Properties predicted by machine learning for possibly hypothetical materials (not simulated directly)

With ML-r²SCAN+rVV10 with HSE06 band edges, we obtain for N replacing O in Sn3O4 (P21/c) (remark: further charges may be stable) a transition level above valence band (0/-1) of 0.8 eV. With ML-hybrid DFT (HSE06), we obtain for Se-Te-Ge-As glass (27 at.% Te, 21 at.% Ge and 10 at.% As, balance Se) (remark: a learned potential made the glass) a predicted gap without tail states of 1.8 eV.